Estimates, from a fitted model

Columns: ML-estimated highest phonon frequency ω_max [cm⁻¹]; ML-estimated formation enthalpy [eV per atom]; ML-estimated shear modulus [GPa]; ML-estimated volume per atom [Å³ per atom]
ScKS2O6, 1100 -2.22 18.9 15.11
B2N, 1500 -0.68 140 8.16
SO, 950 -0.85 6.5 19.49
CsSnAs3Se9, 300 -0.36 9.3 29.6
W2EuCsO8, 950 -2.70 39.4 14.92
Cr2Yb2K2CO9, 1100 -2.69 49.5 12.79
AgRbN2, 1500 0.16 11.8 21.9
FeErAsO, 500 -1.93 49.3 15.54
B4LaGa3O12, 1300 -2.71 60 9.90
Fe5Eu2Br9O33, 910 -0.66 19.9 14.94
NiCsH3, 1500 -0.20 10.5 15.81
Mn3S6Sn2, 320 -0.78 25.7 20.5
FeAg2O2, 520 -0.79 30.7 13.04
In2Ni3P4, 380 -0.41 50 15.58
F2, 1100 -0.22 3.52 15.15
Lu7KO11, 680 -3.73 68 14.14
GdCr3Fe4O12, 710 -2.23 94 10.18
RbNiC2, 2000 0.15 15.6 23.0
V2Zn3Te8, 300 -0.41 14.4 28.6
Eu2Rb12P7, 260 -0.62 8.9 35.7
Ga2NiSe4, 310 -0.66 20.7 22.4
Mg7V6Sn2O26, 960 -2.59 49.4 12.23
WErO4Br, 900 -2.70 28.1 17.31
V6NaS13, 460 -0.97 22.4 18.67
GaAs0.69P0.31, 350 -0.46 49.4 21.8
Zn2MnTiH2O6, 1700 -2.03 39.1 10.65
Bi1.1Sb0.9Te3, 150 -0.14 19.3 32.8
SrCS3, 1200 -1.07 14.7 22.0
CsErSc2FeS6, 390 -1.87 29.2 23.1
HfBa12C2N12, 1300 -0.92 18.7 22.1
TaErBa2O6, 820 -3.52 89 14.96
In3Ce4, 160 -0.55 22.8 30.3